F1 N2 Nb2 O1 in Fm-3m; ML-r²SCAN (remark: without LO-TO splitting); highest zone-center phonon frequency: 747 cm⁻¹
titanium pyroarsenate in C2/c, substitutional Ga on the Ti site (GaTi); ML-HSE (remark: further charges may be stable); transition level above valence band (0/-1): 0.78 eV
CaV10O15 in Cmce; ML-r2SCAN+U (remark: without LO-TO splitting); highest zone-center phonon frequency: 678 cm⁻¹
melt-quenched amorphous zirconium-hafnium-boron (73 at.% Zr, 15 at.% Hf and 12 at.% B); ML-r²SCAN (remark: a learned potential made the glass); formation energy: 0.01 eV/atom
Be1 F1 P1 Zn1(1 0 2) surface in P4/nmm; an ML model of the study of adsorption in HSE06 (starting from r2SCAN's structures); adsorption energy of H by HSE06: 0.70 eV
Os3 V2 in I4/mmm; ML-r²SCAN; shear modulus: 150 GPa
Bi2 C3 Ga2 N9 Y1 in P-1; ML-r²SCAN; bulk modulus: 69 GPa
LaSb5O12(10-14)/Si(110) heterostructure, fit 2; ML-r2SCAN+rVV10 with HSE06 band edges; valence offset (film less substrate): -2.91 eV